Machine-learning estimates, not calculations

{"compound": "fluorite CaF2", "system": "C occupying one Ca site paired with Sn occupying one Ca site at nearest-neighbour distance", "method": "ML-predicted HSE06", "energy released by the reaction C_Ca(-2) + Sn_Ca(0) → C_Ca–Sn_Ca(-2) [eV]": 2.28}
{"compound": "HfZrO4", "space_group": "Pc", "system": "Na_Hf substitution next to substitutional S on the O sublattice, an ordered alloy", "method": "ML-HSE06", "remark": "shallow levels aren't counted", "energy of the +5/+3 transition above the valence band top [eV]": 1.22}
{"compound": "beta-Ga2O3", "space_group": "C2/m", "system": "1NN complex of a vacancy left by a missing Ga atom with Li on the Ga sublattice", "method": "ML-HSE06", "binding energy (positive if they attract) (Li_Ga(0) + v_Ga(+1) → Li_Ga–v_Ga(+1)) [eV]": 1.32}
{"compound": "m-ZrO2", "system": "Ti on Zr's site next to Ti on Zr's site", "method": "ML-predicted HSE06", "remark": "shallow levels aren't counted", "ε(-1/-2) − E_V [eV]": 3.96}
{"compound": "wurtzite GaN", "space_group": "P63mc", "system": "C substituting for Ga in the first coordination shell of the Ga_i defect", "method": "ML-HSE06", "remark": "shallow levels aren't counted", "ε(+2/+1) − E_V [eV]": 2.48}
{"compound": "HfO2", "space_group": "P21/c", "system": "Cd_i(+2), monoclinic", "method": "surrogate r2SCAN", "migration barrier [eV]": 2.51}
{"compound": "zinc-blende GaAs", "space_group": "F-43m", "system": "C at a site normally held by As in the first coordination shell of K occupying one Ga site", "method": "surrogate HSE06", "binding energy of the neutral pair [eV]": 0.77}
{"compound": "zinc-blende InP", "system": "substitutional As on the In sublattice paired with a Ga atom occupying an In site", "method": "ML-estimated HSE06", "binding energy at E_F = mid-gap [eV]": 0.03}